Machine-learning estimates for possibly hypothetical materials:

We ran ML-r²SCAN+rVV10 on RbC₃BH₄Cl₂ (P1̄, No. 2) and found that its transverse speed of sound is 1.67 km s⁻¹.